Approximate values: calculated results with some random noise added.

The approximate r²SCAN upper bound on the migration barrier in the (0 1 0) plane for Ru migration by the interstitial mechanism in HfO2 (Pca21, polar orthorhombic, charge +2) is 3.8 eV.
Based on approximate r2SCAN+rVV10 with HSE06 band edges, the valence band offset (bottom layer relative to the top layer) for a bilayer with GaTe on top of BiI<sub>3</sub> (remark: this method failed a lab check: barrier for holes) is estimated at about -1.4 eV.
Approximate r²SCAN predicts the change in band offsets (germanium relative to silicon) for Pb in place of Ge or Si at the interface of Ge on Si(110) (0.8×10¹⁴ per cm²) to be -0.01 eV.
Approximate r2SCAN+rVV10 with HSE06 band edges puts the valence band offset (bottom layer relative to the top layer) for a bilayer with ZrSSe on top of W<sub>0.5</sub>Mo<sub>0.5</sub>Se<sub>2</sub> (remark: this method failed a lab check: barrier for holes) at about 0.82 eV.
In this work, the interface segregation energy E<sub>seg</sub> with respect to bulk Ge for N substituting for Ge or Si at the interface of Ge grown on Si<sub>0.25</sub>Ge<sub>0.75</sub>(001) (0.79·10¹⁴ at./cm²) (remark: another sort of site lies lower; the alloy is an ordered stand-in) at the approximate r²SCAN level is -0.2 eV.
The change in n-type Schottky barrier height that approximate r2SCAN (VASP, relaxed, k points: 4) assigns to the P_Si defect coordinated to 1 Ti and 4 Si at site 1 in plane 2 of Si/a-Ti<sub>0.50</sub>Si<sub>0.50</sub> junction sample 7 is -0.05 eV.
